{"compound": "Cu3Au(111) in contact with LaScO3(100)", "method": "ML-r2SCAN+rVV10 with HSE06 band edges", "electron Schottky barrier [eV]": 2.62}
{"compound": "La4Pd3Te", "space_group": "P63/mmc", "method": "ML-r2SCAN+rVV10", "predicted energy gap [eV]": 0.00}